Rough figures, taken from calculations and perturbed at random

SiGe, ordered as zinc blende (the real alloy is random), Si vacancy beside a B_Si substitution / approximate HSE06 (remark: B_Si–v_Si can rearrange into a lower defect; B_Si(-1) can rearrange into a lower defect) / neutral complex dissociation energy: 0.6 eV
zinc-blende InP, nearest-neighbor pair of a vacant In site and Zn at an In site / approximate HSE06 (remark: Zn_In–v_In(0) can rearrange into a lower defect; the host may rearrange around Zn_In–v_In(0); Zn_In–v_In can rearrange into a lower defect; v_In(0) can rearrange into a lower defect; the host may rearrange around v_In(0); v_In can rearrange into a lower defect) / energy gain upon Zn_In(-1) + v_In(0) + h⁺ → Zn_In–v_In(0): 1.72 eV
rhombohedral LaAlO3, first-neighbour pair formed by the Al vacancy and the F_O substitutional defect / approximate HSE06 / binding energy associated with F_O(+1) + v_Al(-3) → F_O–v_Al(-2): 1.69 eV
wurtzite GaN, 1NN complex of the Sc-on-Ga substitution with the P_N substitutional defect / approximate HSE06 (remark: P_N–Sc_Ga(+6) can rearrange into a lower defect; P_N–Sc_Ga(+6) may not be converged) / binding energy for P_N(+1) + Sc_Ga(0) + 5 h⁺ → P_N–Sc_Ga(+6): 0.14 eV